Estimates for ideal, clean interfaces

Pm-3m PrMg(100) on P-3m1 TiTe2(0001)
functional: ML-estimated r2SCAN+rVV10
work per unit area to separate the interface into two free surfaces: 1.64 J/m²

MoO2(010) [P2_1/c] on top of InSbS3(001) [Pnma]
functional: ML-estimated r2SCAN+rVV10
remark: this method failed a lab check: work of separation
work per unit area to separate the interface into two free surfaces: 0.25 J/m²

SrS2(112) [I4/mcm] on top of Mg2Sn(110) [Fm-3m]
functional: ML-estimated r2SCAN+rVV10
work per unit area to separate the interface into two free surfaces: 1.32 J/m²

TiN(100) [Fm-3m] on top of AlNbO4(110) [C2/m]
functional: ML-estimated r2SCAN+rVV10
remark: this method failed a lab check: work of separation
work per unit area to separate the interface into two free surfaces: 1.24 J/m²

CaMoO4(112) [I4_1/a] on top of Ca2V2O7(101) [P-1]
functional: ML-estimated r2SCAN+rVV10
work per unit area to separate the interface into two free surfaces: 0.85 J/m²

YbHg(110) [Pm-3m] on top of Y3TaO7(100) [C222_1]
functional: ML-estimated r2SCAN+rVV10
remark: this method failed a lab check: work of separation
work per unit area to separate the interface into two free surfaces: 1.66 J/m²

Fm-3m PrH2(111) on R-3c InF3(0001)
functional: ML-estimated r2SCAN+rVV10
remark: this method failed a lab check: work of separation
work per unit area to separate the interface into two free surfaces: 2.16 J/m²

TiAl(101) on Mo-ended Mo3Si(110) (A15 structure)
functional: ML-estimated r2SCAN+rVV10
remark: this method has passed no lab check, and failed one on pairs that react
reversible work per unit area to separate the interface into two free surfaces: 4.19 J/m²

Rb2Te(110) [Fm-3m] on top of ScNiSb(110) [F-43m]
functional: ML-estimated r2SCAN+rVV10
work per unit area to separate the interface into two free surfaces: 0.81 J/m²

AlB2(0001) [P6/mmm] on top of SrUO4(01-12) [R-3m]
functional: ML-estimated r2SCAN+rVV10
remark: this method failed a lab check: work of separation
work per unit area to separate the interface into two free surfaces: 1.96 J/m²

Pt3Sn(111) on WO2(100) (tugarinovite structure)
functional: ML-estimated r2SCAN+rVV10
remark: this method has passed no lab check, and failed one on pairs that react
reversible work per unit area to separate the interface into two free surfaces: 1.9 J/m²

Ta(110) [Im-3m] on top of KSnAs(10-10) [P6_3mc]
functional: ML-estimated r2SCAN+rVV10
remark: this method failed a lab check: work of separation
work per unit area to separate the interface into two free surfaces: 2.07 J/m²